Calculated results with some random noise added

With approximate HSE06, we obtain for one Hf atom in place of a host Al atom in the first coordination shell of Hf occupying one Al site in alpha-Al2O3 (R-3c) a charge-neutral pair binding energy of 1.73 eV.

Calculations on a nearest-neighbor pair of a N_i interstitial and an extra, interstitial H atom in m-HfO2 with approximate HSE06 (remark: the host may rearrange around H_i–N_i(-4); H_i–N_i(-4) may not be converged; H_i–N_i can rearrange into a lower defect; N_i(-3) can rearrange into a lower defect; the host may rearrange around N_i(-3); N_i can rearrange into a lower defect) yield a binding energy associated with H_i(-1) + N_i(-3) → H_i–N_i(-4) of -0.12 eV.

With approximate HSE06, we obtain for the F_C-N_i complex in 4H-SiC (P63mc) (remark: F_C–N_i can rearrange into a lower defect; N_i can rearrange into a lower defect) a binding energy (positive if they attract) (between neutral defects) of 3.63 eV.

With approximate HSE06, we obtain for one Zn atom in place of a host Ga atom as a nearest neighbour of a single Be atom replacing Ga in zinc-blende GaAs (F-43m) an association energy for Be_Ga(-1) + Zn_Ga(-1) → Be_Ga–Zn_Ga(-2) of -0.46 eV.

With approximate HSE06, we obtain for O at a N site beside C in place of one B atom in hexagonal BN a binding energy (positive if they attract) (Fermi level at mid-gap) of -1.31 eV.

Calculations on the Si_Hf-Si_Hf pair in HfZrO4 (Pc) (an ordered alloy) with approximate HSE06 yield a binding energy (positive if they attract) (between neutral defects) of 0.8 eV.

With approximate HSE06, we obtain for the O interstitial and Al on the Si sublattice side by side in silicon a binding energy (positive if they attract) (between neutral defects) of 0.88 eV.

With approximate HSE06, we obtain for a vacancy of O next to interstitial H in hafnon (HfSiO4) (remark: the atom fills the vacancy) a binding energy for E_F pinned at mid-gap of 2.32 eV.

Calculations on a nearest-neighbor pair of a vacancy on the O site and Mg substituting for Zr in monoclinic ZrO2 with approximate HSE06 (remark: the host may rearrange around Mg_Zr–v_O(+2)) yield a binding energy of the pair in charge state +2 of 1.17 eV.

With approximate HSE06, we obtain for substitutional S on the O site with the Mg-on-Si substitution as its nearest neighbour in alpha-quartz SiO2 (P3221) a defect-pair binding energy for Mg_Si(-1) + S_O(0) → Mg_Si–S_O(-1) of 2.34 eV.

Calculations on a nearest-neighbor pair of substitutional zirconium on the aluminum sublattice and a zirconium atom occupying an aluminum site in w-AlN with approximate HSE06 yield a binding energy (positive if they attract) (Zr_Al(-1) + Zr_Al(-1) → Zr_Al–Zr_Al(-2)) of 1.09 eV.

With approximate HSE06, we obtain for the Be_Ga-V_N complex in wurtzite GaN a binding energy (Fermi level at the conduction band's bottom) of 1.39 eV.